crystal	symmetry	system	functional	remark	result
amorphous Ge₂₈Sb₁₁Se₅₆Te₅	-	-	ML-r2SCAN	a learned potential made the glass	static dielectric constant 14
orthorhombic LaCe₂ScS₆	Pnma	(100) surface plane, from the bulk band edges	ML-HSE06	-	valence band maximum below the vacuum level 5.6 eV
orthorhombic Y₂Rh₂Sn	Immm	-	ML-r2SCAN	-	K_0 111 GPa
Tc in Al at 550 K	-	-	ML-r2SCAN	-	grain boundary segregation free energy -0.3 eV